Predictions of a model fitted to DFT for possibly hypothetical materials (not simulated directly)

We ran ML-r2SCAN+rVV10 with HSE06 band edges on Fd-3m ZnAl2O4(100) on F-43m GaAs(100) and found that its valence offset (film less substrate) is -3.39 eV. When hexagonal MoS2(0001)/orthorhombic YFeO3(100) is calculated with ML-r2SCAN+rVV10 with HSE06 band edges, the valence offset (film less substrate) is 1.21 eV.